Fr2Cr2TiSe6 (space group No. 12) by ML-r²SCAN+rVV10 => predicted direct gap Eg^dir 0.83 eV
Sr3BP3 (space group No. 176) by ML-HSE06 hybrid DFT => predicted direct gap Eg^dir 1.79 eV